Estimates for ideal, clean interfaces

[ML-estimated r2SCAN+rVV10] BaNbO3(100)/Cu3VSe4(100) interface (remark: this method failed a lab check: work of separation): work of separation W_sep = 1.53 J/m^2
[ML-estimated r2SCAN+rVV10] TaN(11-20) [P-62m]/AgAlTe2(110) interface (remark: this method failed a lab check: work of separation): work of separation W_sep = 0.87 J/m^2
[ML-estimated r2SCAN+rVV10] Pnma SrCO3(001) on F-43m BeTe(110): work of separation W_sep = 0.33 J/m^2
[ML-estimated r2SCAN+rVV10] TiW(111) [bcc (111)]/K2S(111) interface (remark: this method failed a lab check: work of separation): work of separation W_sep = 0.8 J/m^2
[ML-estimated r2SCAN+rVV10] CoSn2(110)/CoPt(001) interface: work of separation W_sep = 3.18 J/m^2
[ML-estimated r2SCAN+rVV10] TiAl(101)/BaAgP(0001) interface (remark: this method failed a lab check: work of separation): work of separation W_sep = 0.79 J/m^2
[ML-estimated r2SCAN+rVV10] hexagonal YSi2(11-20)/CaMg2Bi2(0001) interface (remark: this method failed a lab check: work of separation): work of separation W_sep = 0.95 J/m^2
[ML-estimated r2SCAN+rVV10] CuGaS2(110)/K2O(110) interface: work of separation W_sep = 1.09 J/m^2
[ML-estimated r2SCAN+rVV10] TiSb2(110)/hexagonal Co(0001) interface: work of separation W_sep = 2.93 J/m^2
[ML-estimated r2SCAN+rVV10] AgLaOS(001)/cubic CuI(110) interface: work of separation W_sep = 0.78 J/m^2
[ML-estimated r2SCAN+rVV10] I4/mmm In(110) on Pnma SrCaGe(001) (remark: this method failed a lab check: work of separation): work of separation W_sep = 1.19 J/m^2
[ML-estimated r2SCAN+rVV10] Ag(111)/WC(11-20) interface: work of separation W_sep = 2.59 J/m^2